Estimates for ideal, clean interfaces

[ML-predicted r2SCAN+rVV10] TaNi2(001) on a BaSnO3(100) substrate (remark: this method failed a lab check: work of separation): work of separation W_sep = 2.17 J m⁻²
[ML-predicted r2SCAN+rVV10] CdAs2(100) on a CdTe(111)A substrate: work of separation W_sep = 0.76 J m⁻²
[ML-predicted r2SCAN+rVV10] NiSi2(111) on a Ti5Si3(0001) substrate: work of separation W_sep = 3.19 J m⁻²
[ML-predicted r2SCAN+rVV10] MgPdF6(01-12) on a Ge2ON2(010) substrate: work of separation W_sep = 1.06 J m⁻²
[ML-predicted r2SCAN+rVV10] NaHF2(11-20) on a TaVO5(101) substrate: work of separation W_sep = 0.78 J m⁻²
[ML-predicted r2SCAN+rVV10] Ir(111) on a Rh(100) substrate: work of separation W_sep = 5.22 J m⁻²
[ML-predicted r2SCAN+rVV10] LaSF(001) on a CuInO2(11-20) substrate: work of separation W_sep = 0.88 J m⁻²
[ML-predicted r2SCAN+rVV10] Zr3AlN(021) on a MgAu(110) substrate: work of separation W_sep = 2.66 J m⁻²
[ML-predicted r2SCAN+rVV10] P63/mmc Co(0001) on P4/mbm Mo3B2(110): work of separation W_sep = 5.66 J m⁻²
[ML-predicted r2SCAN+rVV10] TmN(100) on a BaMg2Sb2(10-11) substrate: work of separation W_sep = 0.68 J m⁻²
[ML-predicted r2SCAN+rVV10] Sr(111) on NiGe(011) (MnP structure) (remark: this method has passed no lab check, and failed one on pairs that react): work of separation W_sep = 2.04 J m⁻²
[ML-predicted r2SCAN+rVV10] Ru5Si3(100) on an AlGaN2(010) [wurtzite (10-10)] substrate (remark: this method failed a lab check: work of separation): work of separation W_sep = 2.75 J m⁻²
[ML-predicted r2SCAN+rVV10] LaZn(100) on a MnPt(001) substrate: work of separation W_sep = 3.26 J m⁻²
[ML-predicted r2SCAN+rVV10] BaO-ended BaTiO3(001) covered by Be(0001) (remark: this method failed a lab check: a work of adhesion's change between two substrates): work of separation W_sep = 0.82 J m⁻²
[ML-predicted r2SCAN+rVV10] Fm-3m TiN(100) on I4/mmm Ca4Bi2O(001) (remark: this method failed a lab check: work of separation): work of separation W_sep = 0.65 J m⁻²
[ML-predicted r2SCAN+rVV10] P4/nmm TmOI(001) on Cmce Ba2PdF6(100): work of separation W_sep = 0.17 J m⁻²
[ML-predicted r2SCAN+rVV10] TmAu(100) on a NdSF(001) substrate (remark: this method failed a lab check: work of separation): work of separation W_sep = 1.97 J m⁻²
[ML-predicted r2SCAN+rVV10] Al-ended Ti2AlN(0001) covered by Ba(110) (remark: this method has passed no lab check, and failed one on pairs that react): work of separation W_sep = 1.51 J m⁻²
[ML-predicted r2SCAN+rVV10] P63/mmc Tm(0001) on P-421c Pd4S(001): work of separation W_sep = 4.59 J m⁻²
[ML-predicted r2SCAN+rVV10] R-3m Bi(01-15) on Pnma LaAsTe(101) (remark: this method failed a lab check: work of separation): work of separation W_sep = 0.52 J m⁻²
[ML-predicted r2SCAN+rVV10] KHoS2(10-14) on a KCl(110) substrate: work of separation W_sep = 0.43 J m⁻²
[ML-predicted r2SCAN+rVV10] CoAl(110) on CeO2(111) (fluorite structure) (remark: this method failed a lab check: a work of adhesion's change between two substrates): work of separation W_sep = 1.88 J m⁻²
[ML-predicted r2SCAN+rVV10] ScPt3(100) on a PbZrO3(100) substrate (remark: this method failed a lab check: work of separation): work of separation W_sep = 1.33 J m⁻²
[ML-predicted r2SCAN+rVV10] GaAs(110) on a Mg2Si(110) substrate: work of separation W_sep = 1.06 J m⁻²